# Estimates from a network trained on simulations for materials that may not exist (not calculations)

[ML-r²SCAN with HSE06's shift] a-Ge0.47Te0.28S0.25 (remark: a learned potential made the glass; this method failed a lab check): predicted Tauc optical gap = 0.56 eV
[ML-r²SCAN with HSE06's shift] a-Ti0.64Al0.21Zn0.15O1.745 (remark: a learned potential made the glass; this method failed a lab check): predicted Tauc optical gap = 4.12 eV
[ML-r²SCAN with HSE06's shift] a-Al0.39Ti0.31La0.3O1.655 (remark: a learned potential made the glass; this method failed a lab check): predicted Tauc optical gap = 4.59 eV
[ML-r²SCAN with HSE06's shift] a-Ti0.79Si0.11K0.1O1.85 (remark: a learned potential made the glass; this method failed a lab check): predicted Tauc optical gap = 4.14 eV
[ML-r²SCAN with HSE06's shift] a-Sn0.29Te0.19Se0.52 (remark: a learned potential made the glass; this method failed a lab check): predicted Tauc optical gap = 0.80 eV
[ML-r²SCAN with HSE06's shift] amorphous Hf60Si24Al16 oxynitride with 76% N (remark: a learned potential made the glass; this method failed a lab check): predicted Tauc optical gap = 3.33 eV
[ML-r²SCAN with HSE06's shift] a-In0.13Ge0.31As0.3Se0.26 (remark: a learned potential made the glass; this method failed a lab check): predicted Tauc optical gap = 0.53 eV
[ML-r²SCAN with HSE06's shift] amorphous La56Si25Te19 oxynitride with 28% N (remark: a learned potential made the glass; this method failed a lab check): predicted Tauc optical gap = 3.43 eV
[ML-r²SCAN with HSE06's shift] a-Si0.2Te0.33S0.47 (remark: a learned potential made the glass; this method failed a lab check): predicted Tauc optical gap = 1.03 eV
[ML-r²SCAN with HSE06's shift] a-Zn0.34Al0.29Mg0.15Se0.22 (remark: a learned potential made the glass; this method failed a lab check): predicted Tauc optical gap = 1.98 eV
[ML-r²SCAN with HSE06's shift] a-Ge0.15Te0.4Se0.45 (remark: a learned potential made the glass; this method failed a lab check): predicted Tauc optical gap = 0.97 eV
[ML-r²SCAN with HSE06's shift] amorphous Al40Hf37Ga23 oxide (remark: a learned potential made the glass; this method failed a lab check): predicted Tauc optical gap = 5.36 eV
[ML-r²SCAN with HSE06's shift] a-Si0.85P0.09La0.06O2.015 (remark: a learned potential made the glass; this method failed a lab check): predicted Tauc optical gap = 6.94 eV
[ML-r²SCAN with HSE06's shift] a-Ge0.33Sb0.07Se0.6 (remark: a learned potential made the glass; this method failed a lab check): predicted Tauc optical gap = 1.36 eV
[ML-r²SCAN with HSE06's shift] a-SiYAlOxNy (Si:Y:Al = 43:33:24, O:N = 68:32) (remark: a learned potential made the glass; this method failed a lab check): predicted Tauc optical gap = 4.74 eV
[ML-r²SCAN with HSE06's shift] a-SiNbOxNy (Si:Nb = 95:5, O:N = 53:47) (remark: a learned potential made the glass; this method failed a lab check): predicted Tauc optical gap = 3.76 eV
[ML-r²SCAN with HSE06's shift] a-Si0.44Zn0.23In0.2W0.13O1.8 (remark: a learned potential made the glass; this method failed a lab check): predicted Tauc optical gap = 4.34 eV
[ML-r²SCAN with HSE06's shift] a-In0.5W0.29Sn0.21O2.04 (remark: a learned potential made the glass; this method failed a lab check): predicted Tauc optical gap = 3.54 eV
[ML-r²SCAN with HSE06's shift] amorphous La62Al24Ta14 oxide (remark: a learned potential made the glass; this method failed a lab check): predicted Tauc optical gap = 5.25 eV
[ML-r²SCAN with HSE06's shift] a-B0.71Sn0.29O1.645 (remark: a learned potential made the glass; this method failed a lab check): predicted Tauc optical gap = 4.40 eV
[ML-r²SCAN with HSE06's shift] amorphous Bi59Zr22Zn19 oxide (remark: a learned potential made the glass; this method failed a lab check): predicted Tauc optical gap = 3.27 eV
[ML-r²SCAN with HSE06's shift] a-Ge0.45Sb0.26Se0.29 (remark: a learned potential made the glass; this method failed a lab check): predicted Tauc optical gap = 0.38 eV
[ML-r²SCAN with HSE06's shift] a-SiAlYWOxNy (Si:Al:Y:W = 58:16:15:11, O:N = 94:6) (remark: a learned potential made the glass; this method failed a lab check): predicted Tauc optical gap = 4.70 eV
[ML-r²SCAN with HSE06's shift] a-Zr0.74Lu0.26O1.87 (remark: a learned potential made the glass; this method failed a lab check): predicted Tauc optical gap = 5.15 eV
[ML-r²SCAN with HSE06's shift] a-As0.17Te0.27Se0.56 (remark: a learned potential made the glass; this method failed a lab check): predicted Tauc optical gap = 1.05 eV
[ML-r²SCAN with HSE06's shift] a-Sb0.07Se0.79S0.14 (remark: a learned potential made the glass; this method failed a lab check): predicted Tauc optical gap = 1.42 eV
[ML-r²SCAN with HSE06's shift] a-Ge0.57Ti0.35Zr0.08O2 (remark: a learned potential made the glass; this method failed a lab check): predicted Tauc optical gap = 4.61 eV
[ML-r²SCAN with HSE06's shift] a-ZrSrOxNy (Zr:Sr = 55:45, O:N = 92:8) (remark: a learned potential made the glass; this method failed a lab check): predicted Tauc optical gap = 4.18 eV
[ML-r²SCAN with HSE06's shift] a-Ge0.16Sb0.57Te0.27 (remark: a learned potential made the glass; this method failed a lab check): predicted Tauc optical gap = 0.27 eV
[ML-r²SCAN with HSE06's shift] a-Mg0.59La0.41O1.205 (remark: a learned potential made the glass; this method failed a lab check): predicted Tauc optical gap = 4.97 eV
[ML-r²SCAN with HSE06's shift] amorphous Si75Al19B6 oxynitride with 50% N (remark: a learned potential made the glass; this method failed a lab check): predicted Tauc optical gap = 5.16 eV
[ML-r²SCAN with HSE06's shift] a-Hf0.67Sr0.17Mg0.16O1.67 (remark: a learned potential made the glass; this method failed a lab check): predicted Tauc optical gap = 5.55 eV